Estimated by a model fitted to DFT

With ML-predicted r2SCAN, we obtain for S_Te with a neighbouring V_Te in charge state -2 in ZnTe in F-43m (zinc-blende) a migration barrier of 2.14 eV.
Calculations on Cl on the O site paired with a O vacancy, q = -1 in ZrO2 in P21/c (monoclinic) with surrogate r2SCAN yield a long-range migration barrier of 3.03 eV.
Calculations on Re on the Al site paired with a Al vacancy [+1] in α-Al2O3 with ML-predicted r2SCAN yield a rate-limiting migration barrier of 3.09 eV.
With ML-predicted r2SCAN, we obtain for Mn in interstitial configuration in the 0 charge state in SiC (3C) a migration energy of 1.93 eV.
Calculations on the +1 state of interstitial Zr atoms in ZnSe (zinc-blende) with ML-predicted r2SCAN yield a migration energy of 1.54 eV.
Calculations on vanadium interstitial migration in monoclinic HfO2 in P21/c (+5 charge state) with ML-estimated r²SCAN yield a migration barrier of 2.13 eV.
With surrogate HSE06, we obtain for the Au interstitial [-1] in zinc-blende InP a migration energy of 0.79 eV.
Calculations on W_int carrying total charge 0 in Cu2O (cuprite) with ML-HSE06 yield an activation energy for migration of 1.06 eV.